Q: What does ML-r2SCAN with HSE06 band edges give for S on Al's site in Ag2Al2SeS3 in C2 (remark: further charges may be stable)?
A: The donor level (+1/0) above Ev is 0.7 eV.

Task: estimate the ML-DD-RSH-CAM result for a F_i center in Na3AlF6 in Pna21, no. 33 (remark: further charges may be stable).
Answer: donor level (+1/0) above Ev 3.0 eV